# Predictions of a model fitted to DFT for known or invented materials

- NbNi on amorphous ZrO2: ML-r2SCAN meta-GGA (remark: a learned potential made the glass) unrelaxed Wad 3.05 J m-2
- Mg3Al12AgPd3Au4 (C2/m): ML-r2SCAN meta-GGA G 43.6 GPa
- Si0.1875Ge0.8125/Si0.5Ge0.5 on Si(001): ML-HSE06+SOC (remark: this method failed a lab check) barrier height for electrons going from Si0.1875Ge0.8125 to Si0.5Ge0.5 -0.13 eV
- Ge3Ir2S3 (R-3), O on S's site: ML-HSE06 hybrid DFT (remark: further charges may be stable) ε(-/0) − Ev 1.36 eV
- NiSi2(111) on Zn(0001): ML-r2SCAN+rVV10 (remark: this method failed a lab check) work per unit area to separate the interface into two free surfaces 1.39 J m-2
- amorphous Nb22Ti7.7O70.3: ML-r2SCAN with HSE06's shift (remark: a learned potential made the glass; this method failed a lab check) predicted Tauc band gap 4.11 eV
- MgS0.875Se0.125–Si0.53125Ge0.46875 heterointerface, coherently strained to (001)-oriented Si: ML-HSE06+SOC (remark: this method failed a lab check) barrier height for holes going from MgS0.875Se0.125 to Si0.53125Ge0.46875 -2.21 eV
- Mo2W3Mg5Zn10O30 (I4/m): ML-HSE06 hybrid DFT predicted energy gap 3.55 eV
- BiCu2Sc2(310) slab (P4/mbm): ML-r2SCAN meta-GGA specific surface energy 1.11 J m-2
- Y5Ge3(10-10)/SiC(110) (F-43m) stack: ML-r2SCAN+rVV10 with HSE06 band edges (remark: this method failed a lab check) n-type Schottky barrier height 0.69 eV
- magnesium in nickel at 700 K: ML-r2SCAN meta-GGA free energy change per solute atom on segregation from the bulk to grain boundaries -0.56 eV
- amorphous Si23Ge10.3O66.7: ML-r2SCAN+rVV10 (remark: a learned potential made the glass) mass density ρm 2.67 g/cc